This document contains no calculations or measurements, only machine-learned estimates of what each named method would give. Some random noise has been added.

Turning to the Ru<sub>2</sub>Si (Co2Si type)/Ge(111) heterointerface hosting one In atom in place of a host Ge atom (remark: an idealized interface), the ML-predicted DFT-r2SCAN interface segregation energy (referenced to the dopant inside the semiconductor, negative if the best interface site attracts it) amounts to -1.0 eV.
As for Al on the Si sublattice at the boundary between Si(110) and a film of RhO<sub>2</sub> (remark: an idealized interface), the energy of segregation (dopant at the optimal interface site minus dopant in the semiconductor) with ML-predicted DFT-r2SCAN comes out at -0.9 eV.
The ML-predicted DFT-r2SCAN prediction for the segregation energy per dopant atom of B at an interstitial site placed at the FeB<sub>4</sub>-on-Si(110) interface (remark: an idealized interface) is -3.4 eV.
For an interstitial Ag atom at the interface of Ti<sub>2</sub>Pd<sub>3</sub> (relaxed from COD 1522188) on Si(001) (remark: an idealized interface), we find the ML-predicted DFT-r2SCAN dopant segregation energy to be -2.10 eV.
With ML-predicted DFT-r2SCAN, the segregation energy per atom (most stable interface position minus a position inside the semiconductor) for Fe at an interstitial site at the boundary between SiGe(110) and a film of Al (fcc) (remark: an idealized interface) is -2.54 eV.
When an interface between ZrSi<sub>2</sub> (C49) and Ge(111) containing an extra Nb atom between lattice sites (remark: an idealized interface) is treated with ML-predicted DFT-r2SCAN, the interface segregation energy is -2.60 eV.
[ML-predicted DFT-r2SCAN] The interfacial segregation energy for the IrO<sub>2</sub>/Si(110) interface with one Zn atom in an interstitial position (remark: an idealized interface) is -1.3 eV.
With ML-predicted DFT-r2SCAN, the interfacial segregation energy for an interface between ZrGe<sub>2</sub> (C49) and SiGe(110) containing one S atom in an interstitial position (remark: an idealized interface) is -2.28 eV.
Turning to Ti at an interstitial site at the interface of Si(110) with an overlayer of Er<sub>3</sub>Si<sub>5</sub> (remark: an idealized interface), the ML-predicted DFT-r2SCAN bulk-to-interface segregation energy amounts to -1.7 eV.
System: a substitutional Al atom where EuSi<sub>2</sub> (ThSi2 type) meets Si(001) (remark: an idealized interface); functional: ML-predicted DFT-r2SCAN; dopant segregation energy (best interface site relative to the semiconductor interior, negative if the interface is preferred): -1.02 eV.
ML-predicted DFT-r2SCAN puts the segregation energy (final minus initial energy as the dopant leaves the semiconductor interior for the best interface site) for Ru at an interstitial site at the junction of NiSi and SiGe(001) (remark: an idealized interface) at -2.52 eV.
ML-predicted DFT-r2SCAN predicts the segregation energy for Ga at a site normally held by Si at the plane of contact between RuZn<sub>3</sub> and Si(001) (remark: an idealized interface) to be -1.7 eV.
For the best-site segregation energy (interface minus semiconductor interior) for the In_Si substitutional defect at an interface site in the Pt<sub>2</sub>Si (ThH2 type)/Si(110) stack (remark: an idealized interface), the ML-predicted DFT-r2SCAN value is -1.4 eV.
Evaluating the solute segregation energy (energy with the dopant at its preferred interface site less that with it in the semiconductor) for Bi on the Si sublattice sitting between the Ba film and the Si(001) surface (remark: an idealized interface) with ML-predicted DFT-r2SCAN gives about -1.22 eV.
In the case of an interstitial Ni atom at the boundary between Si(001) and a film of NbCr<sub>2</sub> (remark: an idealized interface), the bulk-to-interface transfer energy (dopant energy at the best interface site minus that in the semiconductor) from ML-predicted DFT-r2SCAN is about -2.1 eV.
What does ML-predicted DFT-r2SCAN give for the dopant segregation energy (positive if the dopant prefers the semiconductor interior to every interface site) of the Y<sub>2</sub>In/Si(111) interface with the Pd interstitial (remark: an idealized interface)? -2.6 eV.
We consider a single Nb interstitial at the boundary between Si(001) and a film of Sb (remark: an idealized interface), for which the ML-predicted DFT-r2SCAN dopant segregation energy is about -0.3 eV.
The ML-predicted DFT-r2SCAN interfacial dopant segregation energy for a substitutional N atom at the interface of Lu<sub>5</sub>Si<sub>3</sub> (relaxed from COD 7222809) on Si(001) (remark: an idealized interface) is -3.6 eV.
